Approximate values: calculated results with some random noise added.

The approximate HSE06 value of the migration barrier (along [0 1 0]) for Fe_{i} migration in θ-Al2O3 (#12, 3+ charge state, unpaired electrons: 5) is about 1.0 eV.
For reference, the approximate HSE06 migration barrier (in all three dimensions) for Ca_{i} migration in InP (2+ charge state) is about 1.72 eV.
As for Zn_{i} migration in fluorite-type CaF2 (#225, 2+ charge state), the migration barrier (in all three dimensions) with approximate HSE06 comes out at about 2.1 eV.
Applied to Ge migration by the vacancy mechanism in GaP (F-43m, zinc-blende, on Ga's site, paired with a vacancy of Ga, charge -2), approximate r²SCAN gives the migration barrier (in all three dimensions) as about 2.1 eV.
Modelling the In–vacancy pair moving on the Y sublattice in bixbyite Y2O3 (#206, 3- charge state) with approximate HSE06, one finds that the migration barrier (in all three dimensions) is 2.33 eV.
The approximate HSE06 result for the migration barrier (in all three dimensions) of the In–vacancy pair moving on the Ga sublattice in GaP (3- charge state) (remark: The r2SCAN search in 216 sites also met a path whose top is at only about 2.1 eV) is 1.82 eV.
Turning to the Ti–vacancy pair moving on the B sublattice in zinc-blende BN (#216, 2- charge state), the approximate HSE06 migration barrier (in all three dimensions) amounts to 4.83 eV.
The approximate HSE06 prediction for the migration barrier (along [0 0 1]) of Cl migration by the interstitial mechanism in Si2N2O (Cmc21, orthorhombic, charge +1) is 0.93 eV.
Approximate r²SCAN migration barrier (in all three dimensions) for interstitial vanadium diffusion in AlAs (2+ charge state, unpaired electrons: 3): about 2.16 eV.
Property: migration barrier (along [1 0 -1]); system: Zn_{i} migration in diamond-cubic C (#227, neutral charge state) (remark: At the lowest form the closed shell isn't the lowest electronic state; In r2SCAN, at the lowest form, the triplet lies only -0.04 eV from the closed shell before it relaxes, and no path was calculated in it); approximate HSE06 value: about 2.29 eV.
We report the approximate HSE06 migration barrier (in all three dimensions) for La_{i} migration in bixbyite Y2O3 (#206, 3+ charge state) as about 1.85 eV.
The approximate r²SCAN data give the migration barrier (along [0 0 1]) for Br_{i} migration in rutile SnO2 (#136, 1- charge state) (remark: In r2SCAN a form with the displaced host atom further from the guest, or the host further rearranged, lies up to 0.5 eV below the lowest compact form) as about 0.03 eV.
[approximate r²SCAN] The migration barrier (along [1 1 0]) for B_{i} migration in C54 TiSi2 (#70) is about 1.79 eV.
For Br_{i} migration in rhombohedral AlLaO3 (#167, 1+ charge state), approximate r²SCAN gives the migration barrier (in all three dimensions) as about 1.80 eV.
Note on Pd_{i} migration in rhombohedral AlLaO3 (#167, 2+ charge state): migration barrier (in all three dimensions) with approximate HSE06 is 3.4 eV.
Entry for Ge migration by the vacancy mechanism in Mo (Im-3m, bcc, on Mo's site, paired with a vacancy of Mo): approximate r²SCAN migration barrier (in all three dimensions) = 1.35 eV.
